Estimates, from a fitted model

Columns: ML-estimated elastic modulus [GPa]; ML-estimated T_m [K]; ML-estimated heat of formation [eV/atom]; ML-estimated polycrystalline bulk modulus [gigapascals]
Ba3Y2Hf2Zr3O16: 215 2608 -3.76 149
HfPt2: 195 2415 -1.07 209
Tm3Sb2: 97 2236 -1.09 72
YTiV: 73 1440 0.00 73
IrC: 333 1905 0.21 311
Zr2.25Ni2Sn0.75: 170 1671 -0.61 144
Ba0.92Ni4Sn10.9Sb1.1: 100 1042 -0.31 79
Ca2InIN2: 84 1512 -1.03 61
Y6MgSc5: 67 1429 -0.11 47.4
ZrNi4As2: 182 1589 -0.60 170
Ce2Sn12Pd: 72 890 -0.41 61
NiGe3H4Cl5: 17.0 346 -0.63 13.2
HoMn [Im-3m]: 75 1382 -0.06 57
TaNbC: 303 3008 -0.65 249
La2GaNi9 [P6/mmm]: 153 1520 -0.32 130
TiCu2: 145 1299 -0.11 134
Ti0.33Fe0.45Sb0.0088P0.2112 [P63/mmc]: 261 1828 -0.75 183
K6BaO4: 42.5 1102 -1.58 34.9
Ti6AlSnC4: 289 2427 -0.86 163
Sr0.1Ca0.9Fe2As2: 73 1442 -0.60 63
TlCuO3: 96 1117 -0.71 93
Ti0.54Nb0.022Ta0.198V0.24C: 481 2987 -0.82 267
Mg2Mn2C3: 184 1596 -0.04 123
Fe2WB4: 425 2078 -0.35 289
AlFe0.8Mn1.2B2: 272 1655 -0.41 151
FeGe4H4N8: 132 1160 -0.24 97
Ce(CoSb3)4: 144 1222 -0.29 92
Ba(ZnN)2: 133 1507 -0.46 90
TiLi0.172C0.688N0.1: 310 2507 -0.95 188
NdV2N2: 241 2236 -1.22 167
CuCl3: 19.0 386 -0.59 12.7
Sm2Yb2Lu2Si6O21: 185 2180 -3.53 149